Values estimated by a neural network for real and hypothetical materials (not calculations).

With ML-r²SCAN+rVV10 with HSE06 band edges, we obtain for a nitrogen substitutional on tellurium (N_Te) in monoclinic Cd3Te2Se (Cc, no. 9) (remark: further charges may be stable) a (0/-) thermodynamic transition level above the valence band edge of 0.0 eV.
With an ML model of the study of a defect (r²SCAN+rVV10, against HSE06's band edges), we obtain for interstitial hydrogen (H_i) in orthorhombic PbTe (lead monotelluride) (Cmcm, no. 63) (remark: further charges may be stable) a defect formation energy at mid-gap under the most favorable growth conditions of 1.6 eV.
Calculations on rhombohedral Mg9Ge2S8 (R3m, no. 160) with ML-GW (G₀W₀@r²SCAN) yield a predicted electronic band gap of 1.7 eV.
With ML-r²SCAN+rVV10, we obtain for a-(Sc0.91In0.09)2O3 (remark: a learned potential made the glass) a Young's modulus of 137 GPa.